Please note that all values here are machine-learned estimates of the indicated method's results, not actual calculations or measurements. Some random noise has been added.

The ML-HSE06 hybrid DFT binding energy E_b (neutral defects, energy cost of separating the pair) for an In–vacancy defect pair (In(Ge)–V(Ge)) in rutile germanium(IV) oxide is 1.4 eV.
For Bi on O's site next to C on Ce's site in ceria (CeO2) (Fm-3m), the binding energy (positive if they attract) (between neutral defects) at the ML-HSE06 hybrid DFT level of theory is about 8.3 eV.
For a system consisting of the C-W pair (CN–WB) in c-BN, the ML-HSE06 hybrid DFT complex binding energy (energy released on pairing) for neutral pair from neutral constituents is 1.9 eV.
Our ML-HSE06 hybrid DFT estimate of the pairing energy for neutral defects (positive if bound) for the S-Nb pair (S$_\text{i}$–Nb$_\text{i}$) in α-quartz GeO$_2$ (P3$_1$21) is about 4.20 eV.
When an extra zirconium atom on the monolayer immediately neighbouring an adsorbed gold atom in single-layer molybdenum diselenide is treated with ML-HSE06 hybrid DFT, the pair binding energy (energy of the isolated neutral defects minus that of the neutral pair) is 2.00 eV.
